- K2Ag2GeS4 [Fddd]: ML-DFT (r2SCAN) widest phononic band gap 58 cm⁻¹
- BaLu2O4 [Cmcm]: ML-DFT (r2SCAN) widest phononic band gap 11 cm⁻¹
- Rb2Na3I3Cl2O20 [P212121]: ML-DFT (r2SCAN) widest phononic band gap 244 cm⁻¹
- Os2GeSi2 [Pbcn]: ML-DFT (r2SCAN) widest phononic band gap 24 cm⁻¹
- Hf2ON2 [C2]: ML-DFT (r2SCAN) widest phononic band gap 26 cm⁻¹
- Mg2GeSiAs4 [I-4]: ML-r²SCAN+rVV10 widest phononic band gap 51 cm⁻¹
- V2Co2GaSb [I-42d]: ML-DFT (r2SCAN) widest phononic band gap 5 cm⁻¹
- RbLi2BS3 [Pnma]: ML-DFT (r2SCAN) widest phononic band gap 272 cm⁻¹
- LaBi3O9 [P-31m]: ML-DFT (r2SCAN) widest phononic band gap 47 cm⁻¹
- Zn6Sn2NF [Pnnm]: ML-DFT (r2SCAN) widest phononic band gap 97 cm⁻¹
- In2WO6 [P42/mnm]: ML-DFT (r2SCAN) widest phononic band gap 44 cm⁻¹
- Ba2IrH5 [I4mm]: ML-DFT (r2SCAN) widest phononic band gap 614 cm⁻¹